Machine-learning estimates, not calculations

Ge_i migration in LiTaO3 in R3c, No. 161 (rhombohedral, charge state 0) was studied in ML-predicted DFT (r2SCAN), where its migration barrier equals 0.81 eV.
A Co–S defect pair (Co_i–S_O) in monoclinic HfO2 was studied in ML-predicted hybrid DFT (HSE06), where its complex binding energy for neutral defects (positive means attraction) equals 0.44 eV.
F on O's site next to Sc on Zr's site in HfZrO4 in Pc (an ordered alloy) was studied in estimated hybrid DFT (HSE06) (remark: shallow levels aren't counted), where its transition level ε(-2/0) measured from the VBM equals 5.44 eV.
Within estimated hybrid DFT (HSE06), an O–Ga defect pair (O_N–Ga_B) in hexagonal BN (remark: shallow levels aren't counted) is found to have a transition level ε(-1/0) measured down from the CBM of 1.73 eV.
Within estimated hybrid DFT (HSE06), Cu on Zn's site next to interstitial Co in zinc-blende ZnSe in F-43m is found to have a complex binding energy for Cu_Zn⁰ + Co_i⁺² ⇌ (Cu_Zn-Co_i)⁺² (positive means attraction) of 0.51 eV.
Within ML-estimated hybrid DFT (HSE06), the complex formed by an interstitial vanadium atom and a Ge dopant on a Si site in 4H-SiC (remark: shallow levels aren't counted) is found to have a transition level ε(-1/0) measured from the VBM of 3.05 eV.
Within estimated hybrid DFT (HSE06), C on O's site next to Mn on Ge's site in rutile GeO2 in P42/mnm (remark: shallow levels aren't counted) is found to have a transition level ε(+3/+5) measured from the VBM of 1.23 eV.
A N–Ge defect pair (N_O–Ge_Sn) in rutile SnO2 in P42/mnm, No. 136 was studied in surrogate hybrid DFT (HSE06), where its complex binding energy for Ge_Sn⁰ + N_O⁺⁵ ⇌ (Ge_Sn-N_O)⁺⁵ (positive means attraction) equals 0.98 eV.
A Si–F defect pair (Si_Cd–F_Te) in sphalerite-type CdTe was studied in estimated hybrid DFT (HSE06) (remark: shallow levels aren't counted), where its transition level ε(+1/+3) measured down from the CBM equals 0.8 eV.
Within ML-predicted DFT (r2SCAN), Sn migration by the interstitial mechanism in YF3 in Pnma (orthorhombic, charge +2) is found to have a migration barrier of 1.5 eV.
Within ML-estimated hybrid DFT (HSE06), an Au–Ag defect pair (Au_Si–Ag_Si) in diamond cubic Si (remark: shallow levels aren't counted) is found to have a transition level ε(0/+1) measured from the VBM of 0.09 eV.
Within ML-hybrid DFT (HSE06), a Cd–Cd defect pair (Cd_In–Cd_In) in bixbyite In2O3 is found to have a complex binding energy for Cd_In⁻¹ + Cd_In⁻¹ ⇌ (Cd_In-Cd_In)⁻² (positive means attraction) of -0.37 eV.
Within ML-hybrid DFT (HSE06), a Ga–Mo defect pair (Ga_i–Mo_Ga) in monoclinic Ga2O3 is found to have a complex binding energy for Mo_Ga⁺² + Ga_i⁺³ ⇌ (Mo_Ga-Ga_i)⁺⁵ (positive means attraction) of -1.68 eV.
Within ML-predicted DFT (r2SCAN), As migration by the interstitial mechanism in Sc2O3 in Ia-3 (bixbyite, charge +5) is found to have a migration barrier of 2.11 eV.
Within surrogate hybrid DFT (HSE06), a Zn–Fe defect pair (Zn_Al–Fe_Al) in sapphire (Al2O3) is found to have a complex binding energy for Fe_Al⁺¹ + Zn_Al⁻¹ ⇌ (Fe_Al-Zn_Al)⁰ (positive means attraction) of 0.69 eV.
Within surrogate hybrid DFT (HSE06), Cr_i migration in GaAs in F-43m, No. 216 (zinc-blende, charge state +2) is found to have a migration barrier of 0.77 eV.